Output of a DFT surrogate for possibly hypothetical materials:

1. orthorhombic ScAlO3(100)/tetragonal AgInSe2(110) interface: ML-r²SCAN+rVV10 (remark: this method failed a lab check) work of separation W_sep 0.67 J/m^2
2. tetragonal Sr2TiO4(001)/orthorhombic Sr3Sn2O7(100) interface: ML-r²SCAN+rVV10 (remark: this method failed a lab check) work of separation W_sep 1.69 J/m^2